{"compound": "Zn5Pt2Mg4", "space_group": "P2/m, No. 10", "method": "ML-r2SCAN meta-GGA", "E_coh with spin-orbit coupling [eV atom⁻¹]": 2.5}
{"compound": "Cu2HBr3Cl3", "space_group": "Pm, No. 6", "method": "ML-r²SCAN+rVV10", "E_coh with spin-orbit coupling [eV atom⁻¹]": 2.6}
{"compound": "Au3PdSr2Sb4", "space_group": "P-4m2, No. 115", "method": "ML-r²SCAN+rVV10", "E_coh with spin-orbit coupling [eV atom⁻¹]": 3.7}
{"compound": "TiTa3Mo4", "space_group": "P4/mmm", "method": "ML-r2SCAN meta-GGA", "E_coh with spin-orbit coupling [eV atom⁻¹]": 6.4}
{"compound": "NaCl-type gadolinium monosulfide", "method": "ML-r2SCAN meta-GGA", "E_coh with spin-orbit coupling [eV atom⁻¹]": 5.7}
{"compound": "Mg9Au6Li2", "space_group": "P6/mmm, No. 191", "method": "ML-r2SCAN meta-GGA", "E_coh with spin-orbit coupling [eV atom⁻¹]": 2.9}
{"compound": "SrY3Ge4TePd26", "space_group": "P21/m", "method": "ML-r²SCAN+rVV10", "E_coh with spin-orbit coupling [eV atom⁻¹]": 4.7}
{"compound": "Zn4HfY", "space_group": "Pmmm, No. 47", "method": "ML-r2SCAN meta-GGA", "E_coh with spin-orbit coupling [eV atom⁻¹]": 3.0}
{"compound": "Hg2Dy3H9NCl7", "space_group": "P21/c, No. 14", "method": "ML-r²SCAN+rVV10", "E_coh with spin-orbit coupling [eV atom⁻¹]": 3.5}
{"compound": "SnIn8Zn2", "space_group": "C2/m, No. 12", "method": "ML-r2SCAN meta-GGA", "E_coh with spin-orbit coupling [eV atom⁻¹]": 2.1}
{"compound": "Fe5Sb3", "space_group": "I4/mcm, No. 140", "method": "ML-r2SCAN meta-GGA", "E_coh with spin-orbit coupling [eV atom⁻¹]": 3.6}
{"compound": "Cd2Cs2Po2S", "space_group": "C2/m, No. 12", "method": "ML-r²SCAN+rVV10", "E_coh with spin-orbit coupling [eV atom⁻¹]": 2.3}
{"compound": "ZrMn2Ga2", "space_group": "I4/mmm", "method": "ML-r2SCAN meta-GGA", "E_coh with spin-orbit coupling [eV atom⁻¹]": 3.9}
{"compound": "Pt2Pd6V4Mg3Y", "space_group": "C2/m, No. 12", "method": "ML-r2SCAN meta-GGA", "E_coh with spin-orbit coupling [eV atom⁻¹]": 4.5}
{"compound": "ZnCu2Mg", "space_group": "Fm-3m, No. 225", "method": "ML-r2SCAN meta-GGA", "E_coh with spin-orbit coupling [eV atom⁻¹]": 2.8}
{"compound": "ZrHfP", "space_group": "Pnma, No. 62", "method": "ML-r2SCAN meta-GGA", "E_coh with spin-orbit coupling [eV atom⁻¹]": 6.2}